ML-r²SCAN+rVV10 gives the Pt2TaTe2 homobilayer (remark: this method failed a lab check) an ideal work of separation of 0.39 J/m².

ML-r²SCAN+rVV10 predicts that the CrP2S7 homobilayer (remark: this method failed a lab check) has an ideal work of separation of 0.22 J/m².

ML-r²SCAN+rVV10 gives the Nb2Te homobilayer (remark: this method failed a lab check) an ideal work of separation of 0.52 J/m².

ML-r²SCAN+rVV10 predicts that bilayer AuSe (remark: this method failed a lab check) has an ideal work of separation of 0.40 J/m².

ML-r²SCAN+rVV10 gives the CrSBr homobilayer (remark: this method failed a lab check) an ideal work of separation of 0.24 J/m².

ML-r²SCAN+rVV10 predicts that the (IO)2SO4 homobilayer (remark: this method failed a lab check) has an ideal work of separation of 0.27 J/m².

ML-r²SCAN+rVV10 gives the CuAlAs2S6 homobilayer (remark: this method failed a lab check) an ideal work of separation of 0.27 J/m².

ML-r²SCAN+rVV10 gives bilayer CuSe2I (remark: this method failed a lab check) an ideal work of separation of 0.28 J/m².

ML-r²SCAN+rVV10 predicts that the MnAl2Te4 homobilayer (remark: this method failed a lab check) has an ideal work of separation of 0.24 J/m².

ML-r²SCAN+rVV10 predicts that the Zr2PPt2 homobilayer (remark: this method failed a lab check) has an ideal work of separation of 0.42 J/m².

ML-r²SCAN+rVV10 gives the AlPS3 homobilayer (remark: this method failed a lab check) an ideal work of separation of 0.25 J/m².

ML-r²SCAN+rVV10 predicts that the YVSe4 homobilayer (remark: this method failed a lab check) has an ideal work of separation of 0.28 J/m².

ML-r²SCAN+rVV10 predicts that bilayer Na2MgSe2O6(H2O)2 (remark: this method failed a lab check) has an ideal work of separation of 0.36 J/m².

ML-r²SCAN+rVV10 predicts that bilayer I2O3 (remark: this method failed a lab check) has an ideal work of separation of 0.48 J/m².

ML-r²SCAN+rVV10 gives the CaHI homobilayer (remark: this method failed a lab check) an ideal work of separation of 0.23 J/m².

ML-r²SCAN+rVV10 gives the GeBr2 homobilayer (remark: this method failed a lab check) an ideal work of separation of 0.21 J/m².

ML-r²SCAN+rVV10 predicts that the MnCl2 homobilayer (remark: this method failed a lab check) has an ideal work of separation of 0.19 J/m².

ML-r²SCAN+rVV10 gives bilayer TaPt2Te3 (remark: this method failed a lab check) an ideal work of separation of 0.38 J/m².

ML-r²SCAN+rVV10 predicts that bilayer CrNH3F3 (remark: this method failed a lab check) has an ideal work of separation of 0.60 J/m².

ML-r²SCAN+rVV10 predicts that the WS2 bilayer (space group No. 160) (remark: this method failed a lab check) has an ideal work of separation of 0.34 J/m².

ML-r²SCAN+rVV10 gives the TaFe2Te2 homobilayer (remark: this method failed a lab check) an ideal work of separation of 0.37 J/m².

ML-r²SCAN+rVV10 predicts that the PdO2 homobilayer (remark: this method failed a lab check) has an ideal work of separation of 0.38 J/m².

ML-r²SCAN+rVV10 predicts that bilayer TiTe5 (remark: this method failed a lab check) has an ideal work of separation of 0.29 J/m².

ML-r²SCAN+rVV10 predicts that the VPS4 homobilayer (remark: this method failed a lab check) has an ideal work of separation of 0.25 J/m².

ML-r²SCAN+rVV10 predicts that the Nb3SiTe6 homobilayer (remark: this method failed a lab check) has an ideal work of separation of 0.36 J/m².

ML-r²SCAN+rVV10 gives the VSiS3 homobilayer (remark: this method failed a lab check) an ideal work of separation of 0.28 J/m².

ML-r²SCAN+rVV10 predicts that the TaCo2Te2 homobilayer (remark: this method failed a lab check) has an ideal work of separation of 0.38 J/m².

ML-r²SCAN+rVV10 gives bilayer Al2Se5 (group 15) (remark: this method failed a lab check) an ideal work of separation of 0.27 J/m².

ML-r²SCAN+rVV10 predicts that the CrBr3 homobilayer (remark: this method failed a lab check) has an ideal work of separation of 0.20 J/m².

ML-r²SCAN+rVV10 predicts that the Nb3RhS8 homobilayer (remark: this method failed a lab check) has an ideal work of separation of 0.36 J/m².

ML-r²SCAN+rVV10 predicts that bilayer P (remark: this method failed a lab check) has an ideal work of separation of 0.37 J/m².

ML-r²SCAN+rVV10 gives the Ag2Cl(OH)3 homobilayer (remark: this method failed a lab check) an ideal work of separation of 0.54 J/m².